Output of a DFT surrogate for possibly hypothetical materials:

ML-HSEsol run on Ba4MgBe3S8 [Pnma] finished: volume per atom = 22.9 A^3/atom
ML-DFT (r2SCAN) run on ThGa4C4 [I4/m] finished: electron effective mass in the ab plane = 0.42 m_e